Surrogate-model predictions

[estimated HSE06] o-HfO2 [Pca21], (Ni_i + Va_O) complex (remark: shallow levels aren't counted): transition level below conduction band (0/-1) = 1.01 eV
[ML-predicted HSE06] α-Al2O3, (F_O + B_Al) complex: binding energy (positive if they attract) (between neutral defects) = 1.93 eV
[ML-predicted HSE06] monoclinic ZrO2 [P21/c], C on Zr's site next to Ta on Zr's site: binding energy (positive if they attract) (C_Zr(+2) + Ta_Zr(+1) → C_Zr–Ta_Zr(+3)) = 0.11 eV
[surrogate HSE06] MgO, (C_i + F_O) complex: binding energy (positive if they attract) (between neutral defects) = 2.98 eV
[ML-predicted HSE06] 4H-SiC, complex of vanadium at the Si position and Ga at the Si position (remark: shallow levels aren't counted): transition level above valence band (-1/-2) = 2.56 eV
[surrogate HSE06] ZnO, (La_Zn + C_O) complex: binding energy (positive if they attract) (C_O(+4) + La_Zn(+1) → C_O–La_Zn(+5)) = -1.01 eV
[ML-predicted HSE06] β-Ga2O3, (Zr_Ga + Mo_Ga) complex: binding energy (positive if they attract) (Fermi level at mid-gap) = -0.3 eV
[estimated HSE06] cuprite (Cu2O), (Y_Cu + Ti_Cu) complex: binding energy (positive if they attract) (Fermi level at mid-gap) = -0.36 eV
[surrogate HSE06] monoclinic HfZrO4 [Pc], (O_i + Sc_Zr) complex, alloy in an ordered configuration: binding energy (positive if they attract) (Sc_Zr(-1) + O_i(0) → Sc_Zr–O_i(-1)) = 0.25 eV
[ML-HSE06] bixbyite In2O3, (Na_i + C_O) complex: binding energy (positive if they attract) (between neutral defects) = 0.06 eV
[surrogate HSE06] zircon-type ZrSiO4 [I41/amd], Sb diffusing interstitially, 1+ charge state: migration barrier = 0.64 eV
[surrogate HSE06] rutile GeO2 [P42/mnm], O-vacancy-assisted migration of O-site C, neutral charge state: migration barrier = 2.88 eV
[ML-estimated HSE06] wurtzite BeO [P63mc], (Zn_Be + Zn_Be) complex: binding energy (positive if they attract) (Zn_Be(0) + Zn_Be(+1) → Zn_Be–Zn_Be(+1)) = 0.19 eV
[estimated HSE06] GaN, (Cl_i + In_Ga) complex: binding energy (positive if they attract) (Fermi level at the valence band's top) = 0.03 eV
[ML-estimated HSE06] GaAs, (Re_Ga + F_As) complex: binding energy (positive if they attract) (Fermi level at mid-gap) = 0.83 eV
[ML-HSE06] 2H-WSe2 [P63/mmc], (P_Se + Ge_W) complex (remark: shallow levels aren't counted): transition level above valence band (-2/-3) = 1.32 eV
[surrogate r2SCAN] AlAs, Co diffusing interstitially, 3+ charge state: migration barrier = 1.24 eV
[estimated HSE06] β-Si3N4, (Va_Si + S_N) complex (remark: shallow levels aren't counted): transition level above valence band (+1/0) = 0.69 eV
[surrogate r2SCAN] HfSiO4 [I41/amd], Br migration by the vacancy mechanism, zircon-type, on O's site, paired with a vacancy of O, charge +1: migration barrier = 4.16 eV
[ML-estimated HSE06] AlN, (Cl_i + C_N) complex: binding energy (positive if they attract) (Fermi level at mid-gap) = 1.87 eV
[ML-predicted HSE06] hexagonal La2O3, (Cr_i + Na_La) complex (remark: shallow levels aren't counted): transition level above valence band (-1/-2) = 4.13 eV
[estimated HSE06] bixbyite Y2O3, (Va_O + Sn_Y) complex: binding energy (positive if they attract) (Sn_Y(-1) + v_O(+1) → Sn_Y–v_O(0)) = 1.23 eV
[ML-predicted HSE06] Si, (N_i + Al_Si) complex: binding energy (positive if they attract) (Fermi level at mid-gap) = 1.07 eV
[ML-estimated HSE06] cubic C [Fd-3m], (C_i + Si_C) complex (remark: shallow levels aren't counted): transition level below conduction band (0/-1) = 1.97 eV